Estimates, from a fitted model

For each compound: ML-estimated band gap [electron-volts]; ML-estimated thermal conductivity [W/(m K)]; ML-estimated compression modulus [GPa]; ML-estimated formation enthalpy per atom [eV/atom]; ML-estimated Debye temperature [K]
Sn₀.₃₉Ca₀.₆₁Se = 1.53, 1.06, 46.8, -1.49, 250
Bi₆Mg₉Sb = 0.07, 1.11, 39.7, -0.34, 170
EuKCs₂F₆ = 4.79, 1.41, 32.7, -3.47, 220
Eu₀.₉₇La₀.₀₃H₂ = 1.74, 3.24, 39.9, -0.70, 300
B1.7Ga0.3O3 = 5.92, 6.2, 73, -2.62, 640
GaAgTe₀.₁S₁.₉ = 2.56, 0.89, 63, -0.62, 250
NbCu0.8Zn0.2O3 = 1.79, 1.52, 121, -2.22, 400
CsPbCl0.22Br2.78 = 2.38, 0.250, 15.5, -1.43, 120
Ba₀.₉₂Sr₀.₀₈HfN₂ = 2.14, 3.58, 103, -1.53, 290
Zn₀.₀₃Cd₀.₉₇S = 2.45, 9.0, 61, -0.79, 220
C2DyNaO6 = 6.06, 2.14, 74, -2.36, 420
K0.08Na0.92SnP = 1.03, 2.30, 34.0, -0.39, 270
Sc2Se2.82S0.18O9 (P63/m) = 4.94, 2.15, 23.4, -2.03, 260
AlSr₃HO₄ = 5.33, 1.86, 88, -2.87, 430
AsF₃ = 6.23, 1.29, 9.1, -2.19, 190
AlP₀.₉₇Ge₀.₀₃Se₄ = 2.27, 2.01, 20.8, -0.52, 190
SiAg₈Se₆ = 1.09, 0.247, 48.0, -0.23, 150
RbSnI1.7Br1.3 = 1.71, 0.347, 14.5, -1.13, 120
Si₂Se₃WO₁₃ = 3.86, 2.36, 40.3, -1.76, 360
Sc₂EuSe₄ = 1.36, 1.38, 65, -2.03, 250
Ga₁.₈₄In₀.₁₆Se₃ (R3m) = 2.12, 1.30, 42.3, -0.77, 230
SnAgLa₃O₇ = 3.70, 1.43, 120, -2.89, 360
Cs₁.₂Tl₀.₈TeBr₆ = 2.28, 0.315, 13.3, -0.97, 110
Bi₁.₉₆S₂.₈₆Ca₀.₁₄ (R3̄) = 1.13, 0.71, 40.1, -0.41, 190
LaBiP2O8 = 4.81, 1.81, 95, -2.68, 380
PrCsSe₂ = 2.92, 1.55, 35.6, -1.99, 200
Ba₃Bi₂TeO₁.₈S₇.₂ = 1.61, 0.62, 34.6, -1.32, 200
CrAsSe₄ = 0.74, 2.11, 28.9, -0.34, 200
HHfN = 2.51, 9.4, 174, -1.30, 460
CuMo₃S₇Sn = 0.77, 2.52, 83, -0.74, 310
K₅Na₆B₁₁O₂₂ = 5.72, 1.95, 42.6, -2.53, 410
Ba5Nb2Sb2O15 = 3.70, 1.51, 109, -2.85, 400